Values estimated by a neural network for possibly hypothetical materials.

ML-r2SCAN+rVV10 run on rhombohedral yttrium praseodymium cobalt selenide (YPrCoSe) in R3m, #160 finished: states at Fermi level = 0.395 per eV per atom
ML-r2SCAN+rVV10 shifted to the HSE06 gap run on monoclinic Br2Cd6I2O3Se in C2/m, #12 finished: efficiency of an ideal solar cell 0.5 μm thick by direct absorption = 10.2 %